1. Sc10Nb6C9S2N [Cmmm]: ML-r²SCAN daylight through a 10 nm film 35.3 %